Machine-learning estimates, not calculations

Crystal; Theory; Remark; Work of interfacial separation [J/m²]
ZrIr3(111) grown on As2SO6(001); ML-r²SCAN+rVV10; this method failed a lab check: work of separation; 1.38
Hf2Ge(112) grown on YbHg(111); ML-r²SCAN+rVV10; -; 2.63
C2/m Ni3Sn4(20-1) on Im-3m W(110); ML-r²SCAN+rVV10; -; 3.51
LaCu2(0001) grown on SiS2(100); ML-r²SCAN+rVV10; this method failed a lab check: work of separation; 1.32
In(110) grown on Ta2O5(110); ML-r²SCAN+rVV10; this method failed a lab check: work of separation; 0.81
Nb5Ge3(110) grown on Pb(100); ML-r²SCAN+rVV10; -; 2.09
LiPd(10-10) grown on In4Te3(010); ML-r²SCAN+rVV10; this method failed a lab check: work of separation; 1.04
Ti8C5(0001) grown on Ca(111); ML-r²SCAN+rVV10; -; 2.57
hexagonal YSi2(10-10) grown on InGaSb2(001) [zincblende (100)]; ML-r²SCAN+rVV10; this method failed a lab check: work of separation; 0.84
BaAgP(0001) grown on Dy2O2Te(103); ML-r²SCAN+rVV10; -; 0.58
Cs(110) grown on SrRuO3(100); ML-r²SCAN+rVV10; -; 1.2
PtSn2(110) grown on SnSe(100) [Pnma]; ML-r²SCAN+rVV10; this method failed a lab check: work of separation; 0.61